Within ML-HSE06 on a learned potential's paths, Ba diffusion via vacancies in BaWO4 (space group I41/a, #88) (ion charge: 2, path: the easiest) is found to have a migration energy of 1.48 eV.
Within ML-r2SCAN+rVV10 with HSE06 band edges, a TiAlN2(001) [rock salt (100)]/LiCl(100) Schottky contact, lattice match 2 (remark: this method failed a lab check) is found to have an electron barrier height of 1.91 eV.
Within ML-DFT-r2SCAN, CaLaAl8Zn4 (space group P4/nbm, #125) is found to have a formation enthalpy of -0.27 eV/atom.
The (10-10) surface of ZnSe (space group P63/mmc) was studied in an ML model of the study of adsorption in HSE06 (starting from r2SCAN's structures), where its adsorption energy E_ads of H at the HSE06 level equals 0.99 eV.
Within ML-DFT-r2SCAN, K2MgCu(NO2)6 (space group Fmmm, #69) is found to have a conduction-band effective mass of 6.9 m0.
Within ML-DFT-r2SCAN, a neutral P vacancy defect in Ga4P3N (space group P-43m, #215) (P-rich) is found to have an E_form of 2.65 eV.
Within ML-r2SCAN with HSE06 band edges, the interface between NiZn and N-terminated diamond(001) (remark: this method failed a lab check) is found to have an electron barrier height of 3.25 eV.
Within ML-r2SCAN+rVV10 with HSE06 band edges, monolayer WSSe (S side down) supported on Hf(10-10) (remark: this method failed a lab check) is found to have an electron barrier height of 0.92 eV.
a VB2(10-12)/KAlF4(001) Schottky contact was studied in ML-r2SCAN+rVV10 with HSE06 band edges (remark: this method failed a lab check), where its electron barrier height equals 3.97 eV.
Within ML-r2SCAN, from the Fermi surface, TbHf4Mo3 (space group C2, #5) is found to have a mean free-carrier plasma frequency ωpl of 2.57 eV.
Within ML-DFT-r2SCAN, NaCN (space group P4mm, #99) is found to have an ε∞ (r2SCAN) of 2.09.
Within ML-r2SCAN+rVV10 with HSE06 band edges, Re(0001) in contact with LiF(001) is found to have an electron barrier height of 6.38 eV.
Within ML-r2SCAN+rVV10 with HSE06 band edges, a LaGa2(10-12)/ZnAl2Te4(100) Schottky contact (remark: this method failed a lab check) is found to have an electron barrier height of 1.04 eV.
Within ML-r2SCAN+rVV10, ordered K2AgIn0.25Ga0.75As2 (space group P222, #16) (temperature: 300) is found to have an isotopically pure average lattice thermal conductivity at 300 K (r2SCAN, BTE) of 0.71 W/m-K.
Within an ML model of a dielectric-dependent hybrid + SOC, the BiLuO3–SrZrO3 heterointerface on a (001) LaYO3 substrate (remark: this method failed a lab check) is found to have a barrier height for electrons going from BiLuO3 to SrZrO3 of 1.11 eV.
Si0.7Pr0.3O1.85 on a 4H-SiC substrate was studied in ML-r2SCAN with hybrid band edges (remark: a learned potential made the glass; this method failed a lab check; 4f levels left out), where its barrier height for electrons going from 4H-SiC to Si0.7Pr0.3O1.85 equals 2.14 eV.